Every entry in this file is a machine-learned estimate of what the listed functional would return, not a calculated or measured result. Some random noise has been added.

According to estimated r2SCAN+rVV10, the relaxed separation energy per unit area for a film of Rh(111) on MgF2(101) (rutile structure) with Cl at an areal density of 12.8 nm^-2 at the interface (remark: this method failed a lab check: a work of adhesion's change between two substrates) equals 0.6 J/m2.
The solute segregation energy (energy with the dopant at its preferred interface site less that with it in the semiconductor) for the Fe_i defect at the amorphous Hf0.5Zr0.5O1.45N0.36/Si(001) interface (remark: an idealized interface; a learned potential made the glass), according to estimated r2SCAN, is about -0.5 eV.
With exchange and correlation described by estimated HSE06, the neutral binding energy (referenced to the two isolated neutral defects, positive if pairing is favoured) for a complex of the C_As substitutional defect and a single Ag interstitial at nearest-neighbour separation in GaAs is 0.9 eV.
The predicted interfacial segregation energy for substitutional C at the boundary between Si(001) and a film of Nb3Ge (remark: an idealized interface), using estimated r2SCAN, is -0.9 eV.
For a layer of CoAl(110) on a substrate of Hf-ended aluminium diboride-type HfB2(0001) with 7.1 H atoms per square nanometre sandwiched between them (remark: this method has passed no lab check, and failed one on pairs that react), we find the estimated r2SCAN+rVV10 relaxed work of separation (cost per unit area of detaching the film, with the impurity on the more favourable face) to be 3.01 J/m2.
If you need the segregation energy (best interface site versus semiconductor bulk, negative values favour pile-up) for the Pt3In/Si(001) heterointerface hosting substitutional N on the Si site (remark: an idealized interface), estimated r2SCAN gives -2.6 eV.
In estimated HSE06, the pair binding strength (energy by which the neutral pair lies below its separate neutral constituents) associated with Cd on the Si sublattice immediately neighbouring one Fe atom in an interstitial position in SiGe is 1.6 eV.
Estimated HSE06 puts the total cluster binding energy for a cluster of three Si and one S substituted next to a vacancy in germanium (remark: all defects neutral) at 2.2 eV.
We consider MgF2(110) (rutile structure) covered first with an amount of C equivalent to 0.44 ML and then with Al3Sc(111) (remark: this method failed a lab check: a work of adhesion's change between two substrates), for which the estimated r2SCAN+rVV10 relaxed separation energy per unit area is 1.0 J/m².
For a system consisting of the nearest-neighbour configuration of an extra Ni atom on the monolayer and the Ag adatom in monolayer WSe2, the estimated HSE06 complex binding energy (sum of the two neutral formation energies minus that of the neutral pair) is about 1.22 eV.
For the binding energy for the Na interstitial next to an interstitial Sc atom in GaSb (remark: all defects neutral), the estimated HSE06 value is about 0.69 eV.
According to estimated HSE06, the neutral-pair binding energy (positive when the pair is more stable than its separate neutral parts) for zinc-blende ZnSe in which the Zn vacancy has captured a single Au interstitial equals 2.96 eV.
According to estimated HSE06, the pairwise binding energy for a complex of the Re-on-Si substitution and an extra Pd atom between lattice sites at nearest-neighbour separation in SiGe (F-43m) (remark: all defects neutral) equals 1.20 eV.
When one As atom in place of a host Si atom at the interface that SiGe(001) forms with Rh (remark: an idealized interface) is treated with estimated r2SCAN, the interface segregation energy is -0.6 eV.
Entry for Pd(001) bonded to tugarinovite-type MoO2(100) with S at 13.4 atoms per nm² in between (remark: not checked against measurements): estimated r2SCAN work of adhesion (energy per area to part the interface into relaxed surfaces, leaving the impurity where the energy is lower) = 0.6 J/m2.
Based on estimated r2SCAN, the segregation energy (minimum dopant energy over interface sites minus its energy within the semiconductor) for one Ag atom in an interstitial position in the interfacial region of Ta/Ge(111) (remark: an idealized interface) is estimated at about -1.6 eV.
The estimated HSE06 functional places the defect binding energy (pair and separate parts all uncharged, positive means bound) for La at a site normally held by Si paired with substitutional Li on the Si site at nearest-neighbour distance in SiGe, ordered as zinc blende (the real alloy is random) at 1.8 eV.
Applied to a single N atom replacing O next to substitutional Sr on the Si site in HfSiO4, estimated HSE06 gives the neutral-state binding energy as 1.93 eV.
